Estimates for ideal, clean interfaces

Formula & Theory & Remark & Work of separation [J/m²] \\
\hline
Ca$_2$Ge(001) with a Li(100) overlayer & estimated r2SCAN+rVV10 & this method failed a lab check: work of separation & 0.93 \\
C2/m Pt3Si(11-1) on P63/mmc Ta2GaC(0001) & estimated r2SCAN+rVV10 & - & 5.4 \\
ZnF$_2$(101) with a MgO(100) overlayer & estimated r2SCAN+rVV10 & - & 0.69 \\
Im-3m Na(100) on Pnma LaYO3(100) & estimated r2SCAN+rVV10 & this method failed a lab check: work of separation & 0.5 \\
P21/c ZrO2(111) on P-3m1 Cs2PtC2(10-10) & estimated r2SCAN+rVV10 & - & 0.38 \\
SrWO$_4$(001) with a SrN$_2$O$_6$(100) overlayer & estimated r2SCAN+rVV10 & - & 0.62 \\
P63/mcm Y5Si3(0001) on Fm-3m BaF2(111) & estimated r2SCAN+rVV10 & this method failed a lab check: work of separation & 0.86 \\
Cmcm NaAlF4(010) on Fm-3m Mg2Ge(110) & estimated r2SCAN+rVV10 & - & 0.28 \\